CrB-type NiB(110) on cubic BaSnO3(110)
functional: ML-r²SCAN+rVV10
remark: this method failed a lab check
separation work: 1.9 J m-2

PdTeAs [P21/c], (100) surface
functional: an ML model of the study of adsorption in HSE06 (starting from r²SCAN+rVV10's structures)
hydrogen adsorption energy calculated with the HSE06 hybrid functional: 0.2 eV

Y2MgRe3 [I4mm, no. 107]
functional: ML-DFT (r2SCAN)
bulk modulus: 118 GPa

Li3Mn3NbV2O13 [C2, no. 5]
functional: ML-r²SCAN+U
effective mass of holes: 4 m_e